Values estimated by a neural network for materials that may not exist (not simulated directly).

When a 1T-TaS2 contact to ML ZrS2 is calculated with ML-r²SCAN+rVV10, the unrelaxed work of separation is 0.25 J/m².

We ran ML-r²SCAN+rVV10 on a CuZn (110) contact to ML SnO and found that its unrelaxed work of separation is 0.91 J/m².